Ba2Sc2Se5 (Pnma) by ML-r2SCAN => hole eff. mass 0.80 m₀
Sr<sub>4</sub>SbI<sub>5</sub> (C2/m) by ML-r²SCAN+rVV10 => hole eff. mass 0.80 m₀
SrScTaO5 (C2/c) by ML-r2SCAN => hole eff. mass 2.64 m₀
NiCoO(PO<sub>4</sub>) (P-1) by ML-r²SCAN+U => hole eff. mass 4.1 m₀
C<sub>5</sub>H<sub>7</sub>Cl<sub>3</sub>O (P2<sub>1</sub>/c) by ML-r²SCAN+rVV10 => hole eff. mass 8.7 m₀
Mn<sub>3</sub>Se<sub>2</sub>S (Cmc2<sub>1</sub>) by ML-r²SCAN+rVV10 => hole eff. mass 2.31 m₀
S<sub>5</sub>H<sub>9</sub>DyV<sub>2</sub>O<sub>8</sub> (P-1) by ML-r²SCAN+rVV10 => hole eff. mass 6.8 m₀
Y<sub>2</sub>MnVO<sub>6</sub> (Cm) by ML-r²SCAN+U => hole eff. mass 6.8 m₀
Ti<sub>2</sub>Cr<sub>3</sub>Bi<sub>3</sub>Mo<sub>3</sub>O<sub>21</sub> (P2<sub>1</sub>/c) by ML-r²SCAN+U => hole eff. mass 5.4 m₀
ordered PbZr<sub>0.75</sub>Hf<sub>0.25</sub>O<sub>3</sub> (P1), carriers: holes by ML-HSE06 with spin-orbit coupling where it matters, averaged at 300 K => direction-averaged hole mass from HSE06 0.85 m₀
langbeinite-type K<sub>2</sub>Zn<sub>2</sub>(SO<sub>4</sub>)<sub>3</sub> by ML-r²SCAN+U => hole eff. mass 19.2 m₀
NbClF8 (Pcca) by ML-r²SCAN+rVV10 => hole eff. mass 27.3 m₀
K2NiF6 (P63mc) by ML-r2SCAN => hole eff. mass 10.0 m₀
SrAl<sub>2</sub>GeO<sub>6</sub> (C2/c) by ML-r2SCAN => hole eff. mass 3.23 m₀
SbB<sub>3</sub>Se<sub>6</sub> (P-1) by ML-r²SCAN+rVV10 => hole eff. mass 1.25 m₀
CaTcBr6 (C2/c) by ML-r²SCAN+rVV10 => hole eff. mass 5.0 m₀